# A fitted model's guesses for possibly hypothetical materials

- trigonal Cl3I4Nb3Tc (No. 156): ML-r²SCAN+rVV10 electron effective mass 3.4 electron masses
- monoclinic Cs2PaSrTe4 (No. 10): ML-r²SCAN+rVV10 electron effective mass 6.5 electron masses